melt-quenched amorphous Nb0.5La0.27Si0.14Ti0.09Ox | ML-r2SCAN+rVV10 (remark: a learned potential made the glass) | formation energy per atom -3.2 eV atom⁻¹
melt-quenched amorphous S0.44Ge0.28Ga0.19As0.09 | ML-HSE06 hybrid DFT (remark: a learned potential made the glass) | predicted energy gap excluding band tails 2.1 eV
ZrNCl monolayer supported on Ir(110) | ML-r2SCAN+rVV10 | unrelaxed work of separation W_sep 0.6 J m-2
Mg4Rh12P in Im-3m | ML-r2SCAN meta-GGA | plasma energy ħω_p 4.4 eV
AlN(0001)A (P6_3mc)/PtGe2(110) (Pnnm), fit 3 | ML-r2SCAN+rVV10 (remark: this method failed a lab check) | work per unit area to separate the interface into two free surfaces 2.3 J m-2
α-In2Se3 monolayer (tetrahedral In down) supported on CoSi2(110) | ML-r2SCAN+rVV10 with HSE06 band edges (remark: this method failed a lab check) | n-type SBH 0.4 eV
Ir2AuGa2 in P4/mbm | ML-r2SCAN meta-GGA | enthalpy of formation -0.2 eV atom⁻¹
NaAgPdF6 in P-31c | ML-r2SCAN meta-GGA | hole effective mass 5 m_0
rhombohedral Fe3NbS8 in #166 | ML-r2SCAN+rVV10 | shear modulus of elasticity 20 GPa
Zn5In5Te3As5Se2 in P63mc | ML-r2SCAN+rVV10 | predicted bandgap energy 0.6 eV
triclinic K3NaHf2O6 in #2 | ML-r2SCAN meta-GGA | enthalpy of formation -2.8 eV atom⁻¹
junction between CdO and GaN, (10−10) orientation, at the in-plane lattice constant of GaN | ML-HSE06 + SOC (remark: this method failed a lab check) | VBM of CdO relative to GaN 0.4 eV
Ti4NiN2 in Cmcm | ML-r2SCAN meta-GGA | shear modulus of elasticity 130 GPa
Ba4Al2MoRu9W2 in P-6m2 | ML-r2SCAN meta-GGA | plasma energy ħω_p 3.2 eV
a-Mo0.76Co0.14Si0.1 | ML-r2SCAN meta-GGA (remark: a learned potential made the glass) | density 9.4 g/cm³
monoclinic TlAgHgCuSe4 in #7, neutral V_Tl, Tl-rich conditions | ML-r2SCAN meta-GGA | formation energy E_f 2.2 eV